Estimated by a model fitted to DFT

compound, method, remark, interface separation energy [J/m²]
R-3m Bi(01-15) on R-3m RbDyO2(10-14), ML-predicted r2SCAN+rVV10, this method failed a lab check: work of separation, 0.5